| compound | symmetry | system | functional | remark | transition level above valence band (+1/0) [eV] |
|---|---|---|---|---|---|
| Ga$_2$AlSe$_3$ | P$\bar{3}$1m, No. 162 | I-on-Se substitution (I$_{Se}$) | ML-HSE | further charges may be stable | 1.55 |